Crystal	Symmetry	System	Theory	Result
GaZr2N (10-10)	No. 194	-	ML-RPBE	adsorption energy of O by RPBE -2.01 eV
La2Cu2P	C2/c	(11-1) surface	ML-RPBE	adsorption energy of OH by RPBE -1.97 eV
Ga3FeS2 (110)	No. 60	-	ML-r²SCAN	adsorption energy of CO by r2SCAN -0.99 eV
Al2Se	P63/mmc	(0001) surface	an ML model of the study of adsorption in HSE06+D4 (starting from r²SCAN+rVV10's structures)	adsorption energy of O by HSE06+D4 -1.31 eV